ML estimates (not first-principles results).

| crystal | symmetry | functional | remark | result |
|---|---|---|---|---|
| B7O6N3 | Cm | ML-r²SCAN+U and HSE06 | - | electronic part of the relative permittivity (ε_el) 2.7 |
| Zn0.6875Mg0.3125Se0.0625Te0.9375/Al0.375Ga0.625Sb on InP(110) | - | ML-HSE06 with spin–orbit coupling | this method failed a lab check | valence band offset ΔE_v (positive if lower in Al0.375Ga0.625Sb) -1.0 eV |
| FeCoB(1 0 1) slab | Fmmm | ML-DFT (PBEsol) | - | workfunction 4.6 eV |
| Ba23Sr8VO32 | P4/mmm | ML-DFT (r2SCAN) | - | hole effective mass 17 m_0 |